Estimates for ideal, clean interfaces

Task: estimate the ML-estimated r2SCAN+rVV10 result for TaNi3 (010) (Pmmn) on a NbRu (101) (P4/mmm) substrate.
Answer: interfacial work of separation 5.2 J/m^2

Task: estimate the ML-estimated r2SCAN+rVV10 result for palladium monogermanide (111) (Pnma) on a lanthanum (111) (Fm-3m) substrate.
Answer: interfacial work of separation 3 J/m^2